Compound	Theory	Grain-boundary segregation free energy ΔG_seg [eV]
chlorine in aluminum at 700 K	ML-r²SCAN	-1.40
sulfur in tungsten at 600 K	ML-r²SCAN	-2.93